1. Nb16Zn21Ga24Au3 (space group P4/nmm): ML-r²SCAN R(633 nm) 52.9 %
2. AuSb₂ deposited on c-BN(110): ML-r2SCAN with HSE06 band edges (remark: this method failed a lab check) p-SBH 3.46 eV